{"compound": "Cr", "space_group": "Im-3m", "system": "dilute In solute", "method": "ML-DFT (r2SCAN)", "solution enthalpy referenced to the pure solute element [eV]": 1.23}
{"compound": "bcc calcium", "system": "iron dissolved at low concentration", "method": "ML-DFT (r2SCAN)", "solution enthalpy referenced to the pure solute element [eV]": 1.30}
{"compound": "zirconium", "space_group": "P6/mmm, #191", "system": "titanium dissolved at low concentration", "method": "ML-DFT (r2SCAN)", "solution enthalpy referenced to the pure solute element [eV]": 0.26}
{"compound": "silicon", "space_group": "Im-3m, #229", "system": "antimony dissolved at low concentration", "method": "ML-DFT (r2SCAN)", "solution enthalpy referenced to the pure solute element [eV]": 1.27}